Machine-learning estimates, not calculations

We ran estimated HSE06 on a F–Ga defect pair (F(i)–Ga(As)) in GaAs and found that its pairing energy for Fermi energy at the conduction band edge (energy cost of separating the pair) is -0.44 eV.
We ran ML-HSE06 on a Na–Ga defect pair (Na(Sr)–Ga(Ti)) in tetragonal SrTiO3 and found that its pairing energy for neutral pair from neutral constituents (energy cost of separating the pair) is 0.21 eV.